Compound & Space group & System & Method & Remark & Result \\
\hline
BiSnInO6 & P4_2nm & - & ML-r²SCAN+U shifted to the HSE06 gap & - & refractive index at 589 nm (along c) 2.3 \\
ScCTiO4 & Imma & - & ML-r²SCAN shifted to the HSE06 gap & - & birefringence at 589 nm 0.4 \\
RhTi3Se6 & R-3 & - & ML-DFT (r2SCAN) & - & resistivity times mean free path 27 ×10⁻¹⁶ Ω m² \\
Tb4N2Te3 & C2/m & at 300 K & ML-r²SCAN+rVV10 & - & lattice thermal diffusivity 1.9 mm²/s \\
Hf2Au on 4H-SiC(000-1) & - & - & ML-r²SCAN with HSE06 band edges & this method failed a lab check & hole barrier 1.9 eV \\
SrMoRu2O7 & P4/nmm & - & ML-DFT (r2SCAN) & - & estimated band gap with spin-orbit coupling 0.0 eV \\
amorphous BiGeAs (atomic ratio Bi:Ge:As = 84:12:4) & - & - & ML-r²SCAN+rVV10 & a learned potential made the glass & mean coordination 5 \\
AuScAs2O7 (001) & C2 & - & ML-DFT (r2SCAN) & - & estimated gap at face 1.4 eV \\
HfMnAs & P-62m & - & ML-DFT (r2SCAN) & - & highest phonon frequency 286 cm-1 \\
Y2CdS5 & R-3m & - & ML-HSE06+D3 & - & density 4.1 g/cm³ \\
La3Co6Al2 & Im-3m & - & ML-DFT (r2SCAN) & - & rms Fermi velocity 1.9 ×10⁵ m/s \\
BiZr2B3 & P6_3/mcm & - & ML-DFT (r2SCAN) & - & mean sound speed 3.6 km/s \\